According to ML-r2SCAN with HSE06 band edges, O on Zn's site in ZnS (P63mc) (remark: further charges may be stable) has an acceptor level (0/-) above Ev of 1.9 eV.

At the ML-r2SCAN with HSE06 band edges level, a lithium-for-magnesium substitution in magnesium germanium nitride (No. 122) (remark: further charges may be stable) shows an acceptor level (0/-) above Ev of 1.0 eV.

At the ML-HSE06 level, a uranium vacancy defect in UBaLiN3 (No. 11) (remark: further charges may be stable) shows an acceptor level (0/-) above Ev of 1.4 eV.

According to ML-r2SCAN with HSE06 band edges, an oxygen-for-fluorine substitution in AlGaF6 (No. 148) (remark: further charges may be stable) has an acceptor level (0/-) above Ev of 5.0 eV.

At the ML-r2SCAN+rVV10 with HSE06 band edges level, a silver vacancy defect in SnZnCuAgS4 (No. 82) (remark: further charges may be stable) shows an acceptor level (0/-) above Ev of 0.0 eV.

At the ML-r2SCAN+rVV10 with HSE06 band edges level, Ag vacancy in Ag2ZnTiTe4 (I-4) (remark: further charges may be stable) shows an acceptor level (0/-) above Ev of 0.0 eV.

According to ML-HSE06, a cobalt-for-magnesium substitution in Mg5Ge2N6 (No. 12) (remark: further charges may be stable) has an acceptor level (0/-) above Ev of 2.9 eV.

At the ML-HSE06 level, a ruthenium-for-sulfur substitution in copper antimony disulfide (No. 62) (remark: further charges may be stable) shows an acceptor level (0/-) above Ev of 0.6 eV.